Estimates for ideal, clean interfaces

ScRh3 (110) (Pm-3m) on top of Ni2Ge (100) (Pnma) was studied in ML-predicted r2SCAN+rVV10, where its work of separation equals 4.2 J/m².